Sc2AlInCoAg2 in No. 187 was studied in ML-r²SCAN, where its unscreened free-carrier plasma energy ħω_p equals 2.98 eV.
Within ML-r²SCAN, Hf4Mg5Co2Ag2Au5 in No. 189 is found to have an unscreened free-carrier plasma energy ħω_p of 2.94 eV.
ordered Mg1.5Zn0.5Ni in No. 65 was studied in ML-r²SCAN, where its unscreened free-carrier plasma energy ħω_p equals 6.03 eV.
Mg2Zr3Ti10Nb3Ga24 in No. 12 was studied in ML-r²SCAN, where its unscreened free-carrier plasma energy ħω_p equals 2.63 eV.